At the ML-r2SCAN+rVV10 level, Ag2InAlTe4 (Pc) shows an energy separation between the two highest valence bands of 0.022 eV.

According to ML-r²SCAN, Ca2Pd4AlRh3 (P-4m2) has a 633 nm reflectance of 61.9 %.

According to ML-r²SCAN, the Ir-Pd compound Ir13Pd2 (P-1, no. 2) has a degree of transport spin polarisation of -2 %.

At the ML-r²SCAN level, the Y-Mg-Ag compound YMg5Ag6 (P2/m, no. 10) shows an interband imaginary permittivity ε″ at 1 eV of 44.8.